{"compound": "junction between BaTi0.75Hf0.25O3 and SrSnO3 on KNbO3(001)", "method": "an ML model of a dielectric-dependent hybrid + spin-orbit coupling", "remark": "this method failed a lab check", "electron barrier from the first layer into the second [eV]": 0.36}
{"compound": "junction between AgNbO3 and Pb0.5Ba0.5TiO3 on PbSn0.5Ti0.5O3(001)", "method": "an ML model of a dielectric-dependent hybrid + spin-orbit coupling", "remark": "this method failed a lab check", "electron barrier from the first layer into the second [eV]": 0.35}
{"compound": "junction between PbTiO3 and KNbO3 on LSAT(001)", "method": "an ML model of a dielectric-dependent hybrid + spin-orbit coupling", "remark": "this method failed a lab check", "electron barrier from the first layer into the second [eV]": -0.59}
{"compound": "junction between KTaO3 and NaSbO3 on SrTiO3(001)", "method": "an ML model of a dielectric-dependent hybrid + spin-orbit coupling", "remark": "this method failed a lab check", "electron barrier from the first layer into the second [eV]": -1.04}
{"compound": "junction between β-Al0.75In0.5Ga0.75O3 and β-Al2O3 on β-Al0.5Ga1.5O3(001)", "method": "an ML model of a dielectric-dependent hybrid + spin-orbit coupling", "remark": "this method failed a lab check", "electron barrier from the first layer into the second [eV]": 1.87}
{"compound": "β-In0.25Ga1.75O3/β-Al0.5In0.5GaO3 on β-Al0.5In0.25Ga1.25O3(−201)", "method": "an ML model of a dielectric-dependent hybrid + spin-orbit coupling", "remark": "this method failed a lab check", "electron barrier from the first layer into the second [eV]": 0.17}
{"compound": "CaSnO3/KTa0.75Nb0.25O3 on La0.5Bi0.5ScO3(001)", "method": "an ML model of a dielectric-dependent hybrid + spin-orbit coupling", "remark": "this method failed a lab check", "electron barrier from the first layer into the second [eV]": -0.63}
{"compound": "junction between La0.5Y0.5Sc0.75Lu0.25O3 and SrHfO3 on Ba0.5Pb0.5ZrO3(001)", "method": "an ML model of a dielectric-dependent hybrid + spin-orbit coupling", "remark": "this method failed a lab check", "electron barrier from the first layer into the second [eV]": -0.35}